Calculated results with some random noise added

Crystal	Space group	Case	Theory	Remark	Result
C	-	interstitially diffusing Pt, q = 0, diamond-cubic	approximate r2SCAN	-	migration barrier (in all three dimensions) 4.38 eV
AlN	-	Hf on Al moving with a neighbouring V_Al carrying total charge -2, wurtzite	approximate r2SCAN	-	rate-limiting migration barrier (in all three dimensions) 2.88 eV
Ge	Fd-3m	As on the Ge site paired with a Ge vacancy, q = -2, diamond-cubic, unpaired electrons: 1	approximate r2SCAN	At the lowest form or the saddle a carrier is only weakly bound, and spreads over much of the supercell; The program warned of excitonic_instability at the lowest form or on the highest hop, so an electronic state may not be the lowest	migration barrier (in all three dimensions) 0.88 eV
MgO	Fm-3m	S_O + V_O complex [+2], rock-salt	approximate r2SCAN	-	migration barrier (in all three dimensions) 2.46 eV
BN	-	mobile interstitial Fe in the 0 charge state, hexagonal, unpaired electrons: 2	approximate r2SCAN	-	kinetic barrier to long-range diffusion (within the (0 0 1) plane) 0.75 eV
quartz-type GeO2	-	Cl substituting O and migrating via a O vacancy, q = +1	approximate r2SCAN	-	migration barrier (along [0 0 1]) 3.68 eV
GaN	P63mc	Y hopping via vacancies, wurtzite, on Ga's site, paired with a vacancy of Ga, charge -3	approximate r2SCAN	-	migration enthalpy (within the (0 0 1) plane) 2.46 eV
YOF	-	Be interstitial carrying total charge +2, rhombohedral	approximate r2SCAN	-	migration barrier (within the (0 0 1) plane) 0.42 eV
La2O3	P-3m1	diffusing Sb interstitials with charge -1, hexagonal	approximate r2SCAN	-	migration barrier (within the (0 0 1) plane) 0.04 eV
HfSiO4	I41/amd	F migration by the interstitial mechanism, zircon-type, charge +1	approximate r2SCAN	-	kinetic barrier to long-range diffusion (along [1 0 0]) 1.99 eV
Ag	Fm-3m	Au_Ag–V_Ag pair, fcc	approximate r2SCAN	-	migration barrier (in all three dimensions) 0.44 eV